Approximate values: calculated results with some random noise added.

Entry for boron hopping between interstitial positions in GeO2 (germania) (P3121, α-quartz, q = +1): approximate r2SCAN migration barrier (in all three dimensions) = 2.49 eV.
The approximate r2SCAN value of the migration barrier (in all three dimensions) for molybdenum hopping between interstitial positions in ZnTe (zinc telluride) (F-43m, zinc-blende, q = 0) (remark: The search reached its limit of time before it had tried every likely hop, so a lower path is likelier than usual; At the highest saddle the closed shell isn't the lowest electronic state; If the spin changes on the way, to 4 unpaired electrons, the barrier in r2SCAN could be as low as 0.58 eV; If the spin changes on the way, to 4 unpaired electrons, the barrier in HSE06 could be as low as 0.59 eV; If the spin changes on the way, to 2 unpaired electrons, the barrier in r2SCAN in the smaller cell could be as low as 1.16 eV) is 2.42 eV.
For the amorphous Pt0.50Si0.50 contact to Si with Ga substituted for Si at film site 10 (neighbours: 5 Pt, sample 3), the shift of the electron barrier at the approximate HSE06 + SOC level of theory is 0.08 eV.
According to approximate HSE06, the binding energy (positive if they attract) (between neutral defects) for a substitutional copper impurity at the gallium site complexed with an arsenic monovacancy in zinc-blende gallium arsenide (F-43m) (remark: v_As can rearrange into a lower defect) equals about 1.73 eV.
At the approximate HSE06 level, the energy relative to the main interface site (in place of Ge, in the second atomic layer of Ge) for tin occupying the germanium site at the interface of GaAs grown on (110)-oriented germanium (sheet concentration of 1.46×10¹⁴ atoms/cm²) is 0.09 eV.
For the transition level above valence band (+2/+1) for a substitutional aluminum impurity at the magnesium site complexed with a substitutional scandium impurity at the magnesium site in MgO (magnesium oxide) (Fm-3m), the approximate r2SCAN value is 5.30 eV.
The table lists the approximate r2SCAN activation energy of diffusion for the ruthenium–vacancy pair moving on the rhodium sublattice in Rh (rhodium metal) (Fm-3m, fcc) as about 3.7 eV.
With the approximate r2SCAN with HSE06 band edges functional, the hole barrier for Lu3Si5 on 4H-SiC(0001) (remark: this method failed its lab check) works out to 1.89 eV.
Result for N replacing Ge or Si at the interface between Si0.75Ge0.25 and the Si(110) substrate (sheet concentration of 1.19×10¹⁴ atoms/cm²) (remark: another sort of site lies lower; the alloy is an ordered stand-in), approximate r2SCAN level, segregation energy (from the interior of Si0.75Ge0.25): 0.00 eV.
With approximate HSE06, the migration barrier (in all three dimensions) for tungsten hopping between interstitial positions in Y2O3 (yttria) (Ia-3, bixbyite, q = +6) (remark: In r2SCAN a form with the displaced host atom further from the guest, or the host further rearranged, lies up to 0.9 eV below the lowest compact form) is 2.3 eV.
The segregation energy per defect for a Σ11(113) grain boundary in Rh with C for its tight atom, according to approximate r2SCAN (Ansatz, on a learned potential's structure, mesh ang: 32), is about 0.4 eV.
Next is helium hopping between interstitial positions in GeO2 (germania) (P42/mnm, rutile, q = 0), where approximate r2SCAN puts the migration barrier (along [0 0 1]) at 0.05 eV.
The energy relative to the main interface site (in place of Ga, in the interior of GaAs) obtained with approximate HSE06 for Si in place of Ga or In at the interface of In0.5Ga0.5P on GaAs(001) (1.56×10¹⁴ per cm²) is about 0.08 eV.
We consider a substitutional lanthanum impurity at the zirconium site complexed with a substitutional tantalum impurity at the zirconium site in monoclinic zirconium dioxide, for which the approximate HSE06 transition level below conduction band (0/-1) is about 0.36 eV.
In the case of the InGaSb (62.5% In)/InAsSb (68.75% Sb) interface, pseudomorphic on InAs0.3125Sb0.6875(110) (remark: a layer has next to no gap), the electron barrier from the first layer into the second from approximate HSE06 + SOC is -0.30 eV.
Applied to a substitutional silicon impurity at the zirconium site complexed with an oxygen interstitial in m-zirconium dioxide, approximate HSE06 gives the transition level above valence band (+1/0) as about 1.71 eV.
The transition level above valence band (-3/-4) for a divacancy (V2) in diamond-cubic germanium, according to approximate HSE06, is about 0.4 eV.
